Task: estimate the ML-r2SCAN result for the (10-10) surface of Mg3ZnO4 [P63mc].
Answer: ionization energy 5.66 eV

Q: What does ML-r2SCAN+rVV10 give for InY3O6(21-34) surface [R-3]?
A: The ionization energy is 4.82 eV.

Q: What does ML-r2SCAN give for the (010) face of SrB4O7 (strontium tetraborate) [Pmn2_1]?
A: The ionization energy is 6.21 eV.

Task: estimate the ML-r2SCAN+rVV10 result for CdBeTeSe(11-20) surface [R3m].
Answer: ionization energy 5.53 eV

Task: estimate the ML-r2SCAN result for Ti2PbK2O6(101) surface [I4/mmm].
Answer: ionization energy 4.50 eV

Q: What does ML-r2SCAN give for TiTl4O4(110) surface [P4_2/n]?
A: The ionization energy is 4.90 eV.

Q: What does ML-r2SCAN+rVV10 give for C4H7N7O4(001) surface [P-1]?
A: The ionization energy is 6.41 eV.

Task: estimate the ML-r2SCAN result for the (0001) face of MgSe (magnesium selenide) [P6_3/mmc].
Answer: ionization energy 5.89 eV

Task: estimate the ML-r2SCAN result for WAlBaNaO6(10-10) surface [P6_3mc].
Answer: ionization energy 5.03 eV

Q: What does ML-r2SCAN give for the (001) surface of BaPoO3 [P21/m]?
A: The ionization energy is 4.72 eV.

Q: What does ML-r2SCAN give for the (2-1-14) surface of Ge6V2O9 [P-31c]?
A: The ionization energy is 4.48 eV.

Q: What does ML-r2SCAN give for Cd2BaP2(10-11) surface [P-3m1]?
A: The ionization energy is 3.75 eV.